Machine-learning estimates, not calculations

Within ML-r2SCAN+rVV10, hexagonal Ti5Si3(10-10) on top of orthorhombic Ru2Si(010) is found to have a work of interfacial separation of 5.2 J m-2.
I4/mmm In(110) on F-43m BP(100) was studied in ML-r2SCAN+rVV10 (remark: this method failed a lab check: work of separation), where its work of interfacial separation equals 2 J m-2.
Within ML-r2SCAN+rVV10, CsCl-type ThTe(100) on top of cubic PbS(100) (remark: this method failed a lab check: work of separation) is found to have a work of interfacial separation of 2.8 J m-2.
Bi(0001) on SrSnO3(001) (orthorhombic perovskite structure) was studied in ML-r2SCAN+rVV10 (remark: this method failed a lab check: a work of adhesion's change between two substrates), where its work of separation (WoS) equals 0.6 J m-2.
Within ML-r2SCAN+rVV10, Sr(001) on Si3N4(0001) (α-silicon nitride structure) (remark: this method failed its lab check) is found to have a work of separation (WoS) of 1.8 J m-2.
Within ML-r2SCAN+rVV10, hexagonal Sr(10-10) on top of hexagonal InN(0001)A (remark: this method failed a lab check: work of separation) is found to have a work of interfacial separation of 2.1 J m-2.
Within ML-r2SCAN+rVV10, orthorhombic Sr2Ta2O7(010) on top of rock-salt NiO(100) is found to have a work of interfacial separation of 1.2 J m-2.
Within ML-r2SCAN+rVV10, cubic DyH2(110) on top of C15 YNi2(100) is found to have a work of interfacial separation of 2.1 J m-2.
Within ML-r2SCAN+rVV10, delafossite PtCoO2(01-12) on top of orthorhombic Sr2Nb2O7(010) (remark: this method failed a lab check: work of separation) is found to have a work of interfacial separation of 0.8 J m-2.
Fm-3m Fe3Si(111) on P63/mmc MnSb(10-11) was studied in ML-r2SCAN+rVV10, where its work of interfacial separation equals 3.1 J m-2.
Within ML-r2SCAN+rVV10, I4/mmm TiAl3(001) on P213 CoSi(100) is found to have a work of interfacial separation of 3.6 J m-2.
cubic YPd3(100) on top of orthorhombic Cr3C2(100) was studied in ML-r2SCAN+rVV10, where its work of interfacial separation equals 3.9 J m-2.